Learned estimates of DFT results for known or invented materials (not calculations).

Calculations on Pu2CuSnMo4C5 (space group I-42m, #121) with ML-r²SCAN yield an energy of formation of -0.18 eV/atom.

With ML-r2SCAN+U, we obtain for the (01-12) surface of Bi2FeAlO6 (space group R-3) a surface energy of 0.88 J/m2.